Machine-learning estimates, not calculations

{"formula": "Pnma Ir3Si4(100) on P-42m AgIn5Se8(001)", "xc": "estimated r²SCAN+rVV10", "remark": "this method failed a lab check: work of separation", "work of separation [J/m²]": 0.97}
{"formula": "YZn(111) (Pm3̄m) on a SnSb₂Te₄(0001) (R3̄m) substrate", "xc": "estimated r²SCAN+rVV10", "remark": "this method failed a lab check: work of separation", "work of separation [J/m²]": 2.34}
{"formula": "Pd(111)/Li-terminated LiAlO₂(101) (γ-LiAlO2 structure)", "xc": "estimated r²SCAN+rVV10", "remark": "this method failed a lab check: a work of adhesion's change between two substrates", "work of separation [J/m²]": 0.77}
{"formula": "KTbS₂(0001) (R3̄m) on a Mg₃Sb₂(0001) (P3̄m1) substrate", "xc": "estimated r²SCAN+rVV10", "work of separation [J/m²]": 0.57}
{"formula": "YIr₂(100) (Fd3̄m) on a CaI₂(0001) (P3̄m1) substrate", "xc": "estimated r²SCAN+rVV10", "remark": "this method failed a lab check: work of separation", "work of separation [J/m²]": 0.55}
{"formula": "ThN(100) (Fm3̄m) on a Li₂CN₂(101) (I4/mmm) substrate", "xc": "estimated r²SCAN+rVV10", "remark": "this method failed a lab check: work of separation", "work of separation [J/m²]": 0.86}
{"formula": "MgCO₃(101̄4) (R3̄c) on a BaTe₂(100) (I4/mcm) substrate", "xc": "estimated r²SCAN+rVV10", "work of separation [J/m²]": 0.41}
{"formula": "NiB(110) (Cmcm) on a Zr₃Te(100) (I4̄) substrate", "xc": "estimated r²SCAN+rVV10", "work of separation [J/m²]": 3.83}